Surrogate-model predictions

Cu3Au-type NbIr3 (110)/cubic NiAl (110) interface by ML-r2SCAN+rVV10 → W_sep 5 J/m^2
P6/mmm HfB2(10-11) on Fm-3m Ir(110) by ML-r2SCAN+rVV10 → W_sep 5.1 J/m^2
I4/m XeIF7(001) on Pnma Na2S5(011) by ML-r2SCAN+rVV10 → W_sep 0.4 J/m^2
cubic BaNbO3 (100)/cubic CsF (110) interface by ML-r2SCAN+rVV10 (remark: this method failed a lab check: work of separation) → W_sep 1.3 J/m^2
tetragonal MnPd (110)/orthorhombic ZnCl2 (100) interface by ML-r2SCAN+rVV10 (remark: this method failed a lab check: work of separation) → W_sep 1 J/m^2
monoclinic PbTi3O7 (100)/cubic SiGe (110) interface by ML-r2SCAN+rVV10 → W_sep 1.3 J/m^2
AgMg (110)–WO3 (−101) (monoclinic tungsten trioxide type) interface by ML-r2SCAN+rVV10 (remark: this method failed a lab check: a work of adhesion's change between two substrates) → W_sep 1.3 J/m^2
tetragonal FePt (100)/tetragonal Si3Ge (112) [diamond structure (110)] interface by ML-r2SCAN+rVV10 (remark: this method failed a lab check: work of separation) → W_sep 3.6 J/m^2
marcasite-type NiSb2 (010)/orthorhombic Ru2Si (010) interface by ML-r2SCAN+rVV10 → W_sep 2.2 J/m^2
Pm-3m BaMoO3(110) on Pm-3n Mo3Si(110) by ML-r2SCAN+rVV10 → W_sep 2.5 J/m^2
cubic Laves phase YRh2 (110)/cubic ErAuSn (110) interface by ML-r2SCAN+rVV10 (remark: this method failed a lab check: work of separation) → W_sep 3.1 J/m^2
V (110)–TiAl-terminated Ti3AlC (001) (antiperovskite type) interface by ML-r2SCAN+rVV10 (remark: this method has passed no lab check, and failed one on pairs that react) → W_sep 3.9 J/m^2
Pm-3m SrMg(100) on I4/mmm TiAl3(001) by ML-r2SCAN+rVV10 → W_sep 2 J/m^2
orthorhombic Cu2SnTe3 (010)/cubic InAs (110) interface by ML-r2SCAN+rVV10 (remark: this method failed a lab check: work of separation) → W_sep 1 J/m^2
D8m W5Si3 (100)/W5Si3-type V5Si3 (110) interface by ML-r2SCAN+rVV10 → W_sep 3.6 J/m^2
orthorhombic NbB (001)/trigonal BaMg2P2 (10-11) interface by ML-r2SCAN+rVV10 (remark: this method failed a lab check: work of separation) → W_sep 2 J/m^2